Surrogate-model predictions for real and hypothetical materials.

With ML-r²SCAN+rVV10, we obtain for amorphous Si23.1Al9Ca4O63.8 (remark: a learned potential made the glass) a Young's modulus of 74 GPa.

Calculations on amorphous BiInAgSe (atomic ratio Bi:In:Ag:Se = 14:12:11:63) with ML-r²SCAN+rVV10 (remark: a learned potential made the glass) yield a Young's modulus of 27.0 GPa.

With ML-r²SCAN+rVV10, we obtain for amorphous Al–La–O–N (35.2 at.% Al, 6.7 at.% La, 48.8 at.% O and 9.3 at.% N) (remark: a learned potential made the glass) a Young's modulus of 138 GPa.

Calculations on amorphous SiO (atomic ratio Si:O = 92:8, ρ = 1.727 g/cm³) with ML-r²SCAN+rVV10 (remark: a learned potential made the glass) yield a Young's modulus of 65 GPa.